According to ML-r2SCAN+rVV10, tetragonal MgHg2ZnSe4 (#82) has a single-crystal elastic constant C12 of 48 GPa.
According to ML-r2SCAN, tetragonal CaSiN2 (#122) has a largest effective transverse piezoelectric coefficient of a clamped film of 3.5 C/m².